Rough figures, taken from calculations and perturbed at random

According to approximate HSE06, P on the Si site beside Ge replacing a Si atom in 4H-SiC [P63mc] has a binding energy (Fermi level at the valence band's top) of -0.03 eV.
At the approximate HSE06 level, a nearest-neighbor pair of Y at a Hf site and S at an O site in monoclinic HfO2 (remark: a level of S_O–Y_Hf may be missing) shows a binding energy of the pair in charge state +3 of 1.31 eV.